Estimated by a model fitted to DFT

AlP(110) with a CdTe(110) overlayer; ML-r2SCAN+rVV10; ideal work of separation 0.61 J/m²
P63/m Ti3Se4(10-10) on Fm-3m RbI(110); ML-r2SCAN+rVV10 (remark: this method failed a lab check: work of separation); ideal work of separation 0.44 J/m²
MgPdF6(0001) with an AlF3(0001) overlayer; ML-r2SCAN+rVV10; ideal work of separation 1.12 J/m²
Mo(110) on MoSi-ended Mo3Si(001) (A15 structure); ML-r2SCAN+rVV10 (remark: this method has passed no lab check, and failed one on pairs that react); ideal work of separation 4.85 J/m²